Estimates, from a fitted model

# ML-estimated formation energy [eV/atom]; ML-estimated thermal conductivity [W/(m K)]; ML-estimated Young's modulus [GPa]; ML-estimated modulus of compression [GPa]; ML-estimated modulus of rigidity [gigapascals]
Ce7Ir3: -0.62 1.22 49 46.1 18.0
HfAl1.4Zn1.6: -0.44 43.3 180 108 75
HNO3: -0.43 2.07 20 13.5 8.1
KV2: 0.29 14.0 34 34.0 13.8
Ti4Ta5: -0.02 12.2 90 143 34.6
NbSn1.1Cu0.9: -0.18 8.5 170 123 62
RbH2IO: -1.26 0.94 15 12.7 5.9
La3BTeO9: -3.02 1.66 120 112 45.1
VCoO4 (space group Pbcn): -1.90 4.96 150 97 61
Ag6S7C2: -0.07 0.417 22 31.8 8.2
Be2GeS4: -0.89 7.1 100 71 38.1
K2TiBr6: -1.70 0.61 19 14.8 7.2
rhombohedral PrOF: -4.15 5.1 160 124 59
KYH4: -0.50 4.12 48 28.2 19.8
Gd0.7Y0.3CoO2.968: -2.63 3.83 250 192 99
LiLuO2: -3.23 6.0 160 110 62